{"formula": "NbIr(100) (P4/mmm)/AgLaOS(001) (P4/nmm) contact", "xc": "ML-r²SCAN+rVV10 with HSE06 band edges", "remark": "this method failed a lab check", "electron injection barrier [eV]": 0.58}
{"formula": "W3In/a-ZrO2", "xc": "ML-r²SCAN", "remark": "a learned potential made the glass; this method failed a lab check", "Φm,eff [eV]": 4.10}